Estimated by a model fitted to DFT

## ZrTe (10-11) with a ThIr5 (10-10) overlayer
surrogate r²SCAN+rVV10 results
interfacial work of separation: 3.9 J m⁻²

## CaAg (010) with a Mo3Si (100) overlayer
surrogate r²SCAN+rVV10 results
interfacial work of separation: 2.3 J m⁻²

## Ti4O5 (101) with a CuAu (110) overlayer
surrogate r²SCAN+rVV10 results
interfacial work of separation: 3.1 J m⁻²

## Pm-3m TaIr3(111) on C2/m Sr2Ru3O10(100)
surrogate r²SCAN+rVV10 results
interfacial work of separation: 2.1 J m⁻²

## YH2 (111) with a Fe (110) overlayer
surrogate r²SCAN+rVV10 results
interfacial work of separation: 2.5 J m⁻²

## SiO2 (100) [P41212] with a Cr3C (001) overlayer
surrogate r²SCAN+rVV10 results
remark: this method failed a lab check: work of separation
interfacial work of separation: 3.2 J m⁻²

## Fm-3m Pt(111) on P-3m1 SnSe2(0001)
surrogate r²SCAN+rVV10 results
remark: this method failed a lab check: work of separation
interfacial work of separation: 1.6 J m⁻²

## AgCd2GaS4 (100) with a K2SnCl6 (110) overlayer
surrogate r²SCAN+rVV10 results
interfacial work of separation: 0.3 J m⁻²

## Pb (111) with a Mn2Au (001) overlayer
surrogate r²SCAN+rVV10 results
interfacial work of separation: 1.9 J m⁻²

## AgYTe2 (001) with a Ta (100) overlayer
surrogate r²SCAN+rVV10 results
remark: this method failed a lab check: work of separation
interfacial work of separation: 1.9 J m⁻²

## Pr2O2Te (103) with a NiMnSb (110) overlayer
surrogate r²SCAN+rVV10 results
remark: this method failed a lab check: work of separation
interfacial work of separation: 1.1 J m⁻²

## Li3Sb (111) with a Mo (111) overlayer
surrogate r²SCAN+rVV10 results
remark: this method failed a lab check: work of separation
interfacial work of separation: 2 J m⁻²

## Ba3P4 (010) with a Ba2PbO4 (112) overlayer
surrogate r²SCAN+rVV10 results
interfacial work of separation: 1.3 J m⁻²

## NiSb (0001) with a PtSe2 (0001) overlayer
surrogate r²SCAN+rVV10 results
interfacial work of separation: 2.1 J m⁻²

## Mg3Sb2 (0001) with an InGaAs2 (100) [zincblende (110)] overlayer
surrogate r²SCAN+rVV10 results
interfacial work of separation: 0.9 J m⁻²

## BaTiF6 (01-12) with a Cr2O3 (10-11) overlayer
surrogate r²SCAN+rVV10 results
interfacial work of separation: 0.9 J m⁻²

## Ca2ZnN2 (001) with a PrSF (001) overlayer
surrogate r²SCAN+rVV10 results
interfacial work of separation: 0.7 J m⁻²

## α-MoB-structured WB (110) covered by Sc (0001)
surrogate r²SCAN+rVV10 results
remark: this method has passed no lab check, and failed one on pairs that react
interfacial work of separation: 4.2 J m⁻²

## P63/mmc Ti2AlN(0001) on P6/mmm YSi2(10-10)
surrogate r²SCAN+rVV10 results
interfacial work of separation: 3.7 J m⁻²

## P63/mcm Sc5Ge3(0001) on Cmcm ZrTe5(010)
surrogate r²SCAN+rVV10 results
interfacial work of separation: 1.9 J m⁻²

## ZrGe (001) with a NiB (010) overlayer
surrogate r²SCAN+rVV10 results
interfacial work of separation: 2.2 J m⁻²

## Rb3AuO (110) with an InGaSb2 (100) [zincblende (110)] overlayer
surrogate r²SCAN+rVV10 results
interfacial work of separation: 0.5 J m⁻²

## Fm-3m Pt(100) on I4/m Ta4N5(001)
surrogate r²SCAN+rVV10 results
interfacial work of separation: 3.4 J m⁻²

## 1T'-MoTe2 (001) with a HfSi2 (010) overlayer
surrogate r²SCAN+rVV10 results
interfacial work of separation: 1.4 J m⁻²

## Ti (10-10) with a LaTe (100) overlayer
surrogate r²SCAN+rVV10 results
interfacial work of separation: 2.1 J m⁻²

## PdSi (111) with a HfN (100) overlayer
surrogate r²SCAN+rVV10 results
interfacial work of separation: 2.3 J m⁻²

## ThSe (100) with a MnBi (10-10) overlayer
surrogate r²SCAN+rVV10 results
interfacial work of separation: 1.1 J m⁻²

## P-3m1 MgCl2(0001) on Fm-3m Rb2O(111)
surrogate r²SCAN+rVV10 results
interfacial work of separation: 0.2 J m⁻²

## Ni3Sn4 (20-1) with a HfN (100) overlayer
surrogate r²SCAN+rVV10 results
interfacial work of separation: 2 J m⁻²

## Pm-3m NdHg(110) on Pnnm CaBr2(110)
surrogate r²SCAN+rVV10 results
remark: this method failed a lab check: work of separation
interfacial work of separation: 0.5 J m⁻²

## Cu3TaTe4 (110) with an InP (110) overlayer
surrogate r²SCAN+rVV10 results
interfacial work of separation: 0.7 J m⁻²

## Pm-3m ThTe(110) on Pnma SrNbO3(010)
surrogate r²SCAN+rVV10 results
interfacial work of separation: 1.9 J m⁻²